1. YAlxIn1−xO3 (x = 0.25)/LaAlxSc1−xO3 (x = 0.5) heterostructure, coherently strained to (001)-oriented CaZrO3: an ML model of a dielectric-dependent hybrid + spin-orbit coupling (remark: this method failed a lab check) valence-band edge of YAl0.25In0.75O3 above that of LaAl0.5Sc0.5O3 0.1 eV